Values estimated by a neural network for materials that may not exist:

When amorphous Zr0.46Hf0.39La0.15O1.76N0.11 is calculated with ML-r2SCAN+rVV10 (remark: a learned potential made the glass), the mass density is 7.2 g cm⁻³. When monoclinic LaTaO4 (001)/cubic SrO (100) is calculated with ML-r2SCAN+rVV10 (remark: this method failed a lab check), the work of separation is 1.1 J m-2. We ran ML-r2SCAN+rVV10 with HSE06 band edges on a film of CrB-type NiB (010) on trigonal Te (10-10) (remark: this method failed a lab check) and found that its electron barrier height is 0.3 eV. We ran ML-HSE on substitutional F on the O site (FO) in Li2Mg2(SO4)3 [Pbcn] (remark: further charges may be stable) and found that its (+/0) defect level above the top of the valence band is 3.4 eV. When NaMgBrCl2 [R3] is calculated with ML-r2SCAN+rVV10, the estimated band gap Eg is 5.3 eV. We ran ML-r2SCAN with HSE06's shift on amorphous Te59Ga21Ge11As9 (remark: a learned potential made the glass; this method failed a lab check) and found that its estimated optical gap E_opt from Tauc extrapolation is 0.7 eV. We ran ML-r2SCAN with HSE06 band edges on substitutional Si on the Al site (SiAl) in AlN (aluminum nitride) [P6_3mc] (remark: further charges may be stable) and found that its (+/0) defect level above the top of the valence band is 5.4 eV. We ran ML-r²SCAN on amorphous Te44Ga29Ge20Si7 (remark: a learned potential made the glass) and found that its εs is 18.